Values estimated by a neural network for possibly hypothetical materials.

| crystal | space group | method | static dielectric constant ε0 |
|---|---|---|---|
| Mg2Si3O8 | C2/m, No. 12 | ML-r2SCANh | 8.7 |
| NaOH·H2O | C2/m, No. 12 | ML-r2SCAN and r2SCAN+rVV10 | 4.93 |
| zircon-type NbBO4 | - | ML-r2SCAN+rVV10 | 16.1 |
| La11Sc7Te8O19 | P63mc | ML-r²SCAN | 22.4 |
| BeAl2C2 | P-3m1, No. 164 | ML-r²SCAN | 21.0 |
| AcLaV2O8 | I-42d, No. 122 | ML-r²SCAN | 12.7 |
| Ba2SnSi2O8 | P4bm, No. 100 | ML-r2SCAN+U and HSE06 | 10.4 |
| InNb3(PO4)6 | P-1, No. 2 | ML-r²SCAN | 10.1 |
| Na2ZrGeS4 | Pmn21, No. 31 | ML-r²SCAN | 27.8 |
| Tl10S5Br18Cl12 | C2/m | ML-HSEsol | 14.8 |
| Fr4Cs2Hg2Po6Pd | P23, No. 195 | ML-r2SCAN and r2SCAN+rVV10 | 9.6 |
| Tm(OH)2Cl | Ibam | ML-r²SCAN | 10.0 |
| Cs2Se2O5 | Cm, No. 8 | ML-r2SCAN and r2SCAN+rVV10 | 6.7 |
| LiInS2 | Pnnm, No. 58 | ML-r2SCAN and r2SCAN+rVV10 | 14.1 |
| MnPt3O8 | R-3m, No. 166 | ML-r2SCAN+rVV10 and HSE06 | 10.1 |
| Sc3In5O12 | Pm | ML-r2SCANh | 16.8 |